ML-r2SCAN gives Y2Ag3ZnAl4 (P-4m2) a Drude plasma frequency of 5.4 eV.
ML-r2SCAN gives BaHfZn2Ag8 (Cmm2) a Drude plasma frequency of 3.7 eV.
ML-r2SCAN predicts that In5Si2As (I4/mcm) has a Drude plasma frequency of 4.8 eV.
ML-r2SCAN+rVV10 predicts that SnIrSe3 (P21/m) has a Drude plasma frequency of 1.9 eV.
ML-r2SCAN+rVV10 predicts that ZnCuS2 (P4/nmm) has a Drude plasma frequency of 3.3 eV.
ML-r2SCAN predicts that PmInIr (P21/m) has a plasma energy ħω_p (r2SCAN) of 3.5 eV.
ML-r2SCAN predicts that Sr2Cd3Ga3PdAu (R3m) has a Drude plasma frequency of 4.9 eV.
ML-r2SCAN gives Hf2Zr4BiAs2C3 (R-3m) a plasma energy ħω_p (r2SCAN) of 3.6 eV.
ML-r2SCAN, from the Fermi surface predicts that ordered Ba0.25Sr0.25Ca0.5Cd2 (P-42m) has a mean free-carrier plasma frequency ω_pl of 4.0 eV.
ML-r2SCAN gives Ca2AuAl (P21/m) a Drude plasma frequency of 3.7 eV.
ML-r2SCAN predicts that Y2Zr5Fe2N4 (C2) has a Drude plasma frequency of 1.8 eV.
ML-r2SCAN predicts that Ba2La3As4Pd2Pt3 (Cm) has a Drude plasma frequency of 2.5 eV.
ML-r2SCAN predicts that Nb2V5Mo4 (P-1) has a Drude plasma frequency of 5.4 eV.
ML-r2SCAN predicts that SrCu2SbAs (P4/nmm) has a Drude plasma frequency of 4.5 eV.
ML-r2SCAN, from the Fermi surface predicts that FeMn2Sn (Fm-3m) has a mean free-carrier plasma frequency ω_pl of 4.2 eV.
ML-r2SCAN predicts that La5Ta2Ti5Ni4 (P2) has a Drude plasma frequency of 2.0 eV.
ML-r2SCAN gives Ca4Al2Sn6PdAu12 (Pm) a Drude plasma frequency of 4.1 eV.
ML-r2SCAN gives Ru2TaSi (P4/mmm) a Drude plasma frequency of 5.1 eV.
ML-r2SCAN gives IrTa3Ag2 (P4mm) a Drude plasma frequency of 4.0 eV.
ML-r2SCAN gives Bi2MoTe2 (Pmm2) a Drude plasma frequency of 2.5 eV.
ML-r2SCAN gives Ti2Ni3PdAl2 (P-4m2) a Drude plasma frequency of 3.9 eV.
ML-r2SCAN gives Y6Ag5 (Immm) a Drude plasma frequency of 3.1 eV.
ML-r2SCAN predicts that Yb3Zr3TiS8 (R-3m) has a Drude plasma frequency of 2.0 eV.
ML-r2SCAN gives Hf10Zr2Co15Rh2 (P3m1) a Drude plasma frequency of 1.9 eV.
ML-r2SCAN predicts that Mo4RhB4 (C2/m) has a Drude plasma frequency of 4.0 eV.
ML-r2SCAN predicts that Y3Ag2Pd (Cmmm) has a Drude plasma frequency of 4.8 eV.
ML-r2SCAN predicts that MgHfGa6 (P4/mmm) has a Drude plasma frequency of 6.5 eV.
ML-r2SCAN predicts that BaLaCo2NiGe4Rh (I-4m2) has a Drude plasma frequency of 3.0 eV.
ML-r2SCAN gives Ba3RuGa (C2/m) a Drude plasma frequency of 1.8 eV.
ML-r2SCAN predicts that Fe4Co4Ni5Pd5 (P4/mmm) has a Drude plasma frequency of 5.7 eV.
ML-r2SCAN predicts that La5Pb3V (P63/mcm) has a Drude plasma frequency of 1.3 eV.
ML-r2SCAN gives LaAu3Zn4 (P4/mmm) a Drude plasma frequency of 5.8 eV.